| compound | space group | functional | remark | result |
|---|---|---|---|---|
| Ba2CuBeCr2F14 | C2/c | ML-r2SCAN+U | - | energy separation to the next valence band of the same spin 0.001 eV |
| Sn3Ni7In2 | R-3m | ML-DFT-r2SCAN | - | shear sound velocity 2.43 km/s |
| AgBrF6 | R-3 | ML-DFT-r2SCAN | - | mean acoustic wave velocity 1.49 km/s |
| Rb2TlCdF8 | Pmmm | ML-DFT-r2SCAN | - | predicted band gap in the presence of spin-orbit coupling 0.08 eV |
| HfTiIn2 | P4/mmm | ML-DFT-r2SCAN | - | minimum unscreened plasma frequency 2.97 eV |
| ScHfPd2 | Fm-3m | ML-DFT-r2SCAN | - | unscreened Drude plasma energy 6.08 eV |
| PdGa2O5 | P-1 | ML-r2SCAN+rVV10 and r2SCAN | - | sum of IR intensities 5364 km/mol |
| Ca2NiCdZn | P2_1/m | ML-DFT-r2SCAN | - | V/N 22.8 A^3/atom |
| ErMn7O12 | Im-3 | ML-DFT-r2SCAN | 4f moments left out | spin wave (SW) bandwidth WSW 116 meV |
| MgHf(GaO3)2 | R-3 | ML-DFT-r2SCAN | - | Debye temperature (ΘD) 538 K |
| non-crystalline Ge20Sb17Se63 | - | ML-r2SCAN+rVV10 | a learned potential made the glass | mean coordination number (MCN) 2.6 |
| Ca2SmY3H16 | P-1 | ML-r2SCAN shifted to the HSE06 gap | - | refractive index n (λ → ∞) 2.33 |